Estimated by a model fitted to DFT

crystal & space group & case & functional & remark & result \\
\hline
zinc-blende gallium(III) arsenide & F-43m & defect pair of interstitial F and Hf substituting for Ga & ML-DFT-HSE06 & - & binding energy (n-type limit, EF = Ec, > 0 is attractive) 0.68 eV \\
2H-aluminum nitride & - & defect pair of interstitial Li and Mn substituting for Al & surrogate DFT-HSE06 & - & binding energy (neutral pair from neutral constituents, > 0 is attractive) 4.21 eV \\
zinc-blende cadmium telluride & F-43m & diffusion of interstitial vanadium, q = +2 & ML-DFT-HSE06 & - & migration barrier 1.02 eV \\
4H-silicon carbide & - & defect pair of Ge substituting for Si and Ga substituting for C & ML-predicted DFT-HSE06 & shallow levels aren't counted & (1-/0) level relative to the valence band maximum 1.29 eV \\
zinc-blende indium(III) phosphide & F-43m & diffusion of interstitial Zr, q = +2 & estimated DFT-HSE06 & - & migration barrier 1.68 eV \\
h-boron nitride & P63/mmc & defect pair of a N vacancy defect and N on the B site & ML-estimated DFT-HSE06 & - & binding energy (N_B¹⁺ + Vac_N¹⁺ → (N_B-Vac_N)²⁺, > 0 is attractive) 0.36 eV \\
α-aluminum oxide & R-3c & defect pair of P substituting for O and Mg substituting for Al & estimated DFT-HSE06 & shallow levels aren't counted & (2-/1-) level relative to the valence band maximum 4.31 eV \\
wurtzite gallium(III) nitride & P63mc & defect pair of interstitial H and interstitial Cl & surrogate DFT-HSE06 & - & binding energy (Cl_i¹⁻ + H_i¹⁺ → (Cl_i-H_i)⁰, > 0 is attractive) 1.45 eV \\